| Formula | Symmetry | System | Theory | Meta-GGA (r2SCAN) adsorption energy for *H [eV] |
|---|---|---|---|---|
| InFeNi4IrRh | P3 | (01-11) surface | ML-r²SCAN | -0.73 |